Estimates, from a fitted model

Columns: ML-estimated electron work function [electronvolts]; ML-estimated average atomic volume [Å³]; ML-estimated total thermal conductivity [W m⁻¹ K⁻¹]
BiP0.015Sb0.135: 4.31 34.3 7.2
TbRu4As12: 4.91 17.95 3.26
Mn2Pd: 4.14 14.77 33.0
TiGe1.96Al0.04: 4.48 16.01 26.5
Si2.14Sb1.5968As0.3992Pb0.225Se4.639: 5.24 26.7 0.79
Cu0.3Zn2.7GaS4: 5.46 19.76 4.75
CeP6: 4.18 20.3 3.95
Nb2GeTe4: 4.48 26.1 1.42
rhombohedral Pd2RbO3 (R-3m, rhombohedral): 3.32 17.95 4.96
La0.1Ba0.9B6: 3.12 11.15 20.4
MnAl3B3: 4.13 10.27 18.5
Cs3N: 1.76 43.8 0.77
Cs3P: 1.65 43.2 0.492
SnGdLi: 3.20 23.8 2.52
Mn3S4: 4.86 18.64 2.29
CsCo2As2: 1.59 21.6 9.5